Values estimated by a neural network for known or invented materials.

| formula | symmetry | system | theory | remark | result |
|---|---|---|---|---|---|
| cubic CrSbS | P2₁3 | - | ML-r²SCAN+rVV10 | - | average linear thermal expansivity at T = 300 K 8.9 ×10⁻⁶ K⁻¹ |
| chalcopyrite SnBeP₂ | - | Li_Be, Δμ at the growth limit of lowest defect ΔHf | ML-r²SCAN with HSE06 band edges | further charges may be stable | defect formation energy E^f for a mid-gap Fermi level 0.84 eV |
| monoclinic Hg₄NbTa₃O₁₄ | P2₁/m | - | ML-r²SCAN+rVV10 | - | formation enthalpy -2.15 eV/atom |
| melt-quenched amorphous AlHfZrOx (Al:Hf:Zr = 49:37:14) | - | - | ML-r²SCAN+rVV10 | a learned potential made the glass | ρ 6.28 g/cc |
| La2NSe | P4/nmm | - | ML-DFT (r2SCAN) | - | G 37.0 GPa |
| Si covered by amorphous Sc₀.₅Y₀.₅O₁.₀₉N₀.₂₇ | - | - | ML-r²SCAN with hybrid band edges | a learned potential made the glass; this method failed a lab check | conduction-edge offset (Sc₀.₅Y₀.₅O₁.₀₉N₀.₂₇ relative to Si) 1.39 eV |
| BaSrBi6Rh2 | Pmn21 | (010) surface | ML-r²SCAN+rVV10 | - | vacuum work function 3.77 eV |
| melt-quenched amorphous tantalum boron oxide (B/(Ta+B) = 0.06) | - | - | ML-r²SCAN+rVV10 | a learned potential made the glass | energy of formation ΔEf -2.99 eV/atom |